Output of a DFT surrogate for known or invented materials.

When 1L hafnium diselenide in contact with iridium ditelluride is calculated with ML-r²SCAN+rVV10, the unrelaxed work of separation is 0.3 J/m².